{"formula": "Cu-La-Sn compound Cu2LaSn", "sg": "P4/mmm, #123", "xc": "ML-r2SCAN", "plasma energy [eV]": 5.0}